Estimated by a model fitted to DFT

InOF(101) on top of LiI(110)
functional: surrogate r2SCAN+rVV10
work of separation: 0.83 J/m^2

ZrRu(111) on top of SrWO4(112)
functional: surrogate r2SCAN+rVV10
remark: this method failed a lab check: work of separation
work of separation: 1.58 J/m^2

YPt2(111) on top of ZrNi3(0001)
functional: surrogate r2SCAN+rVV10
work of separation: 3.93 J/m^2

Ni3N(0001) on top of GaAs(111)B
functional: surrogate r2SCAN+rVV10
remark: this method failed a lab check: work of separation
work of separation: 2.87 J/m^2